Formula & Space group & System & Method & Remark & Result \\
\hline
tetragonal BiOBr(001) on a cubic MgAl2O4(110) substrate & - & - & ML-r2SCAN+rVV10 & this method failed a lab check & W_sep 0.33 J/m2 \\
CdSr2Se3 & Pnma & - & ML-r2SCAN+rVV10 & - & effective mass (holes) 1.07 mₑ \\
PtSn2/AlP(001) contact & - & - & ML-r2SCAN with HSE06 band edges & this method failed a lab check & Ec − EF at the interface 0.85 eV \\
Hf4CuLi13Na2O16 & C2/m & - & ML-r²SCAN & - & estimated bandgap 2.90 eV \\
In0.75Al0.25As0.375Sb0.625/In0.8125Ga0.1875As on GaSb(001) & - & - & ML-HSE06 + SOC & this method failed a lab check & conduction band offset ΔEc (positive if lower in In0.75Al0.25As0.375Sb0.625) -0.65 eV \\
Al2DySmO6 & Pmn21 & at T = 300 K & ML-r²SCAN & - & lattice thermal conductivity κ_pure of isotopically pure material 8.6 W m⁻¹ K⁻¹ \\
In0.375Ga0.625As0.4375Sb0.5625/InAs heterojunction, (001) orientation, at the in-plane lattice constant of GaSb & - & - & ML-HSE06 + SOC & this method failed a lab check & conduction band offset ΔEc (positive if lower in In0.375Ga0.625As0.4375Sb0.5625) -0.40 eV \\
Ga2InCu2 & P63/mmc & - & ML-r²SCAN & - & bulk modulus K 88 GPa \\
monolayer MoSSe (S side down) on NbS2 & - & - & ML-r2SCAN+rVV10 & - & work per unit area to rigidly separate the interface 0.34 J/m2 \\
TiRhBiLa2P3 & Cmme & - & ML-GGA-PBEsol & - & bulk modulus K 91 GPa \\
Sc2SrSe4 & Fddd & Sr_{Sc} center & ML-HSE & further charges may be stable & (0/−1) level relative to the valence band maximum 0.14 eV \\
BaCu2SnSeTe3 & Ama2 & - & ML-r²SCAN & - & bulk modulus K 37.7 GPa \\
ScPd3 on GaN(000-1) & - & - & ML-r2SCAN with HSE06 band edges & this method failed a lab check & Ec − EF at the interface 0.44 eV \\
Re(10-10)–monolayer ZrS3 interface & - & - & ML-r2SCAN+rVV10 & - & work per unit area to rigidly separate the interface 4.91 J/m2 \\
Bi7Ba5 & P4/mbm & - & ML-r2SCAN+rVV10 & - & E_form -0.91 eV/atom \\
IrRh2Ca3 & Pnma & - & ML-r²SCAN & - & estimated bandgap 0.00 eV \\
SrTiO3/BiIn0.75Sc0.25O3 heterojunction, (001) orientation, at the in-plane lattice constant of LaAl0.25Sc0.75O3 & - & - & an ML model of a dielectric-dependent hybrid + SOC & this method failed a lab check & valence band offset ΔEv (positive if lower in BiSc0.25In0.75O3) -0.53 eV \\
KCoO2 & R-3m & interstitial Co & ML-HSE & further charges may be stable & (0/−1) level relative to the valence band maximum 3.12 eV \\
VPd2/ZnTe(110) contact & - & - & ML-r²SCAN & - & γ_int 0.65 J/m2 \\
orthorhombic LaAsTe(001) on a cubic ZrO2(110) substrate & - & - & ML-r2SCAN+rVV10 & this method failed a lab check & W_sep 1.16 J/m2 \\
RuFe7 & Im-3m & - & ML-r²SCAN & - & E_form -0.02 eV/atom \\
Ga6Cd5O14 & Cmc21 & - & ML-r2SCAN+rVV10 & - & ε(0) 10.1 \\
(100) ZnCd2S2Se surface & Cmc21 & from the bulk band edges & ML-r2SCAN+rVV10 & - & valence band maximum below the vacuum level 6.19 eV \\
Ru3W & P-6m2 & - & ML-HSE & - & estimated bandgap 0.00 eV \\
β-Sc2O3/β-Al0.25Ga1.75O3 on β-Ga2O3(−201) & - & - & an ML model of a dielectric-dependent hybrid + SOC & this method failed a lab check & conduction band offset ΔEc (positive if lower in β-Sc2O3) -1.15 eV \\
AlBiS3 & Ama2 & at T = 300 K & ML-r2SCAN+rVV10 & - & lattice thermal conductivity κ_pure of isotopically pure material 2.58 W m⁻¹ K⁻¹ \\
In0.1875Ga0.8125P/In0.8125Ga0.1875P on InP(001) & - & - & ML-HSE06 + SOC & this method failed a lab check & valence band offset ΔEv (positive if lower in In0.8125Ga0.1875P) 0.27 eV \\
NiMn3Nb2 & R-3m & - & ML-r²SCAN & - & plasma energy ħω_p 2.18 eV \\
La3SrSbSe4 & R3m & - & ML-r²SCAN & - & shear modulus 27.3 GPa \\
(10-12) V2CAs surface & P63/mmc & - & ML-r²SCAN & - & surface energy γ 1.81 J/m2 \\
amorphous Fe41Ni20Ta29B10 & - & - & ML-r²SCAN & a learned potential made the glass & volumetric mass density 11.53 g/cm3 \\
amorphous Si67Sr23Al5Nb5 oxide & - & - & ML-r2SCAN+rVV10 & a learned potential made the glass & E-modulus 63 GPa \\